crystal	space group	case	theory	remark	result
CGe2O6	C2/c	vacant oxygen site (Va_O)	ML-r2SCAN with HSE06 band edges	further charges may be stable	trap level Et − Ev (0/-) 5.05 eV
MgIr2 contact to In2AsP(001)	-	-	ML-r2SCAN	-	specific interface energy γi 0.51 J/m²
SrRh5Sb2	Immm	(103) surface	ML-r2SCAN	-	surface energy γ 1.23 J/m²
corundum-type Ga2O3(11−20)/Sr(111) interface	-	-	ML-r2SCAN+rVV10	this method failed a lab check	W_sep 2.17 J/m²
La2ScAlO6	P21/c	-	ML-r2SCAN	-	high-frequency dielectric constant ε∞ 4.55
MoMnIrSi	F-43m	(110) surface	ML-r2SCAN	-	surface energy γ 2.24 J/m²
Ba4Sr10HoGa6Fe6	P4/mmm	-	ML-r2SCAN	-	formation energy -0.08 eV/atom
Ca3AlAs3	P63/m	Al vacancy, in the growth that favours it most	ML-r2SCAN with HSE06 band edges	further charges may be stable	energy of defect formation with the Fermi level at the gap centre 1.89 eV
AlZn2Te3	C2/m	-	ML-r2SCAN and r2SCAN+rVV10	-	low-frequency dielectric constant 9.4
ZrVSi on 3C-SiC(110)	-	-	ML-r2SCAN	-	specific interface energy γi 2.10 J/m²
P6/mmm NdGa2(0001)/Pca2_1 HfO2(100)	-	-	ML-r2SCAN+rVV10 with HSE06 band edges	this method failed a lab check; 4f levels left out	Ec − EF at the interface 1.14 eV
Ba4SbAsI2	P2/m	-	ML-r2SCAN+rVV10	-	conduction-band effective mass 0.44 m₀
RuHf4	I4/mmm	(114) surface	ML-r2SCAN+rVV10	-	workfunction 4.10 eV
CdCu9Ag2	Amm2	-	ML-r2SCAN	-	resistivity ρ at 300 K 3.20 uOhm cm
Mg2VGeSe4	P-3m1	neutral Se vacancy, Se-rich	ML-HSE06	-	E_f 3.14 eV
Ca2ZnNbO6	C2/m	-	ML-r2SCAN+U	-	formation energy -2.69 eV/atom